Surrogate-model predictions

Compound & Symmetry & System & Functional & Remark & Result \\
\hline
beta-Ga2O3 & C2/m & complex of a Hf atom occupying a Ga site and Hf at a Ga site & estimated HSE06 & - & binding energy (positive if they attract) (Hf_Ga(+1) + Hf_Ga(+1) → Hf_Ga–Hf_Ga(+2)) -0.32 eV \\
wurtzite AlN & P63mc & La on Al's site next to Li on Al's site & ML-estimated HSE06 & shallow levels aren't counted & ε(0/-1) above the valence band maximum 1.41 eV \\